ML estimates for materials that may not exist (not simulated directly):

When rhombohedral La4Zn3In (No. 166) is calculated with ML-r2SCAN meta-GGA, the absorption of a small sphere in water (400 to 700 nm) is 17.7 μm²/μm³.
We ran ML-r2SCAN meta-GGA on orthorhombic La6RhMg5 (No. 71) and found that its absorption of a small sphere in water (400 to 700 nm) is 20.0 μm²/μm³.
We ran ML-r2SCAN meta-GGA on tetragonal Sc2Pd4As3Te (No. 115) and found that its absorption of a small sphere in water (400 to 700 nm) is 15.9 μm²/μm³.
We ran ML-r2SCAN meta-GGA on orthorhombic La2Mg2AlSn3Au3 (No. 71) and found that its absorption of a small sphere in water (400 to 700 nm) is 13.1 μm²/μm³.
When tetragonal SrLa2Pt3 (No. 123) is calculated with ML-r2SCAN meta-GGA, the absorption of a small sphere in water (400 to 700 nm) is 17.2 μm²/μm³.
When orthorhombic SrSc4Au5 (No. 51) is calculated with ML-r2SCAN meta-GGA, the absorption of a small sphere in water (400 to 700 nm) is 27.3 μm²/μm³.
We ran ML-r2SCAN meta-GGA on orthorhombic LaAu3Sn2 (No. 71) and found that its absorption of a small sphere in water (400 to 700 nm) is 16.6 μm²/μm³.
When orthorhombic Y6GaCo3Sn2Ir6 (No. 38) is calculated with ML-r2SCAN meta-GGA, the absorption of a small sphere in water (400 to 700 nm) is 14.5 μm²/μm³.
We ran ML-r2SCAN meta-GGA on cubic PtCuAuAl (No. 216) and found that its absorption of a small sphere in water (400 to 700 nm) is 31.4 μm²/μm³.
When orthorhombic MgAsTe6 (No. 38) is calculated with ML-r²SCAN+rVV10, the absorption of a small sphere in water (400 to 700 nm) is 12.7 μm²/μm³.
We ran ML-r2SCAN meta-GGA on monoclinic Hf3Pd2Al4 (No. 12) and found that its absorption of a small sphere in water (400 to 700 nm) is 15.9 μm²/μm³.
We ran ML-r2SCAN meta-GGA on tetragonal Ba10Mg4In7Ag4 (No. 127) and found that its absorption of a small sphere in water (400 to 700 nm) is 23.6 μm²/μm³.